P-4m2 InGaP2(112) [zincblende (110)] grown on P-42m AgIn5Se8(001) by ML-r2SCAN+rVV10 (remark: this method failed a lab check) → interfacial work of separation 0.37 J/m2
P-3m1 magnesium antimonide (01-11) grown on R-3m calcium cyanamide (11-20) by ML-r2SCAN+rVV10 (remark: this method failed a lab check) → interfacial work of separation 0.79 J/m2
I4/m Hf5Te4(110) on P42/mnm ZnSb2O6(101) by ML-r2SCAN+rVV10 (remark: this method failed a lab check) → interfacial work of separation 2.31 J/m2
Im-3m vanadium(110) grown on P42/mnm manganese(II) fluoride (101) by ML-r2SCAN+rVV10 (remark: this method failed a lab check) → interfacial work of separation 1.95 J/m2